Learned estimates of DFT results for known or invented materials (not simulated directly)

Calculations on Cl16 Li3 Mn1 Ni1 Pd3 [P-1, triclinic] with ML-r2SCAN+rVV10 yield a mean electron mass of 3.1 electron masses.
With ML-r2SCAN+rVV10, we obtain for Au2 Cs1 K1 S2 [Amm2, orthorhombic] a mean electron mass of 0.48 electron masses.
With ML-r2SCAN+U, we obtain for Mg1 Ni2 O8 P2 [P1, triclinic] a mean electron mass of 25.9 electron masses.
With ML-r2SCAN+rVV10, we obtain for C15H14ClN3O5 [P-1, triclinic] a mean electron mass of 9.2 electron masses.
With ML-r2SCAN, we obtain for C1 Cs1 Np1 O5 [P63/mmc, hexagonal] a mean electron mass of 17.3 electron masses.
With ML-r2SCAN+rVV10, we obtain for Ga1 H3 O6 W1 [P21/c, monoclinic] a mean electron mass of 4.1 electron masses.
With ML-r2SCAN+rVV10, we obtain for Br1 Cl1 I2 Li4 [I-42d, tetragonal] a mean electron mass of 0.40 electron masses.
With ML-r2SCAN, we obtain for Nb1 O7 Si2 V1 [C2, monoclinic] a mean electron mass of 5.1 electron masses.
Calculations on Cu1 Na1 P1 Rb1 [Pmmn, orthorhombic] with ML-r2SCAN yield a mean electron mass of 0.34 electron masses.
Calculations on MgHfWO6 [P-31c] with ML-r2SCAN yield a mean electron mass of 2.31 electron masses.
With ML-r2SCAN, we obtain for Cs3W2MoO9 [P-1] a mean electron mass of 6.6 electron masses.
Calculations on Ca3Al2Ti3O12 [Ia-3d] with ML-r2SCAN yield a mean electron mass of 5.3 electron masses.
With ML-r2SCAN+U, we obtain for nickel metasilicate [R3c, rhombohedral] a mean electron mass of 12.0 electron masses.
With ML-r2SCAN, we obtain for F4 K1 [P-1, triclinic] a mean electron mass of 7.0 electron masses.
With ML-r2SCAN+rVV10, we obtain for Br6 Ce1 Ga1 Rb2 [P-1, triclinic] a mean electron mass of 37 electron masses.
With ML-r2SCAN+rVV10, we obtain for Ba4 Sb2 Se1 [I-42d, tetragonal] a mean electron mass of 0.63 electron masses.